Machine-learning estimates, not calculations

[ML-predicted r2SCAN+rVV10] trigonal Ta2N(10-10) on a rhombohedral B(01-12) substrate (remark: this method failed a lab check: work of separation): ideal work of separation (W_sep) = 4.73 J m⁻²
[ML-predicted r2SCAN+rVV10] P4/mbm YB4(100) on Pm-3m Ti3InN(100): ideal work of separation (W_sep) = 2.7 J m⁻²
[ML-predicted r2SCAN+rVV10] Ba(110)/CaCO3(10−14) (calcite structure) interface (remark: this method failed a lab check: a work of adhesion's change between two substrates): separation work = 0.54 J m⁻²
[ML-predicted r2SCAN+rVV10] P42/mnm Ti2N(110) on P-3m1 Ti2O(10-10): ideal work of separation (W_sep) = 4.56 J m⁻²
[ML-predicted r2SCAN+rVV10] W(110) [Im-3m] on a cubic SrTiO3(100) substrate (remark: this method failed a lab check: work of separation): ideal work of separation (W_sep) = 2.19 J m⁻²
[ML-predicted r2SCAN+rVV10] Cu3Au(111) on Si-ended V3Si(111) (A15 structure) (remark: this method has passed no lab check, and failed one on pairs that react): separation work = 3.25 J m⁻²
[ML-predicted r2SCAN+rVV10] P6/mmm TaB2(0001) on P2/c ScNbO4(010) (remark: this method failed a lab check: work of separation): ideal work of separation (W_sep) = 1.97 J m⁻²
[ML-predicted r2SCAN+rVV10] orthorhombic ZrGe2(010) on an orthorhombic NiSi(001) substrate: ideal work of separation (W_sep) = 2.76 J m⁻²
[ML-predicted r2SCAN+rVV10] orthorhombic TaNi3(001) on a tetragonal ZrH2(112) substrate: ideal work of separation (W_sep) = 3.37 J m⁻²
[ML-predicted r2SCAN+rVV10] rhombohedral KNdTe2(10-14) on an orthorhombic InI(010) substrate: ideal work of separation (W_sep) = 0.48 J m⁻²
[ML-predicted r2SCAN+rVV10] monoclinic TaSe3(001) on a trigonal CaSb2O6(10-11) substrate (remark: this method failed a lab check: work of separation): ideal work of separation (W_sep) = 0.61 J m⁻²
[ML-predicted r2SCAN+rVV10] tetragonal Mo3B2(201) on a hexagonal NbN(10-12) substrate: ideal work of separation (W_sep) = 4.5 J m⁻²
[ML-predicted r2SCAN+rVV10] cubic Co2MnGe(110) on a cubic PrPt2(110) substrate: ideal work of separation (W_sep) = 3.19 J m⁻²
[ML-predicted r2SCAN+rVV10] Fm-3m TiC(100) on P-3m1 BaMg2P2(0001) (remark: this method failed a lab check: work of separation): ideal work of separation (W_sep) = 1.28 J m⁻²
[ML-predicted r2SCAN+rVV10] monoclinic Ba3P14(010) on an orthorhombic SrZnO2(101) substrate: ideal work of separation (W_sep) = 0.67 J m⁻²
[ML-predicted r2SCAN+rVV10] cubic AuZn(111) on a cubic Li2Te(111) substrate (remark: this method failed a lab check: work of separation): ideal work of separation (W_sep) = 1.01 J m⁻²
[ML-predicted r2SCAN+rVV10] hexagonal ThIr5(10-10) on a cubic Na(110) substrate: ideal work of separation (W_sep) = 2.09 J m⁻²
[ML-predicted r2SCAN+rVV10] tetragonal ZrS(001) on a tetragonal CrO2(100) substrate: ideal work of separation (W_sep) = 1.85 J m⁻²
[ML-predicted r2SCAN+rVV10] cubic BP(110) on a SnSe(100) [Pnma] substrate: ideal work of separation (W_sep) = 0.8 J m⁻²
[ML-predicted r2SCAN+rVV10] TiSi2(001) [Fddd] on a hexagonal HfB2(0001) substrate: ideal work of separation (W_sep) = 4.7 J m⁻²
[ML-predicted r2SCAN+rVV10] cubic ScNi2(111) on a cubic TiRe(111) substrate: ideal work of separation (W_sep) = 4.53 J m⁻²
[ML-predicted r2SCAN+rVV10] Im-3m W(110) on I4/mmm TiH2(112): ideal work of separation (W_sep) = 3.33 J m⁻²
[ML-predicted r2SCAN+rVV10] tetragonal Ta2B(001) on an orthorhombic AgCuS(010) substrate (remark: this method failed a lab check: work of separation): ideal work of separation (W_sep) = 3.22 J m⁻²
[ML-predicted r2SCAN+rVV10] cubic Cr(100) on a cubic NbC(100) substrate: ideal work of separation (W_sep) = 2.69 J m⁻²